Calculated results with some random noise added

[approximate HSE06] monoclinic HfO2 (P21/c), La substituting for Hf paired with the O vacancy (remark: the host may rearrange around La_Hf(+2)): binding energy when E_F lies at the host's own trapped hole's level = 0.2 eV